1. Bi (space group R-3m), dilute Mn solute: ML-r2SCAN+rVV10 heat of solution from its element 1.0 eV
2. C (space group P6₃/mmc), dilute oxygen at a substitutional site (O_C): ML-r2SCAN+rVV10 heat of solution from its element 3.2 eV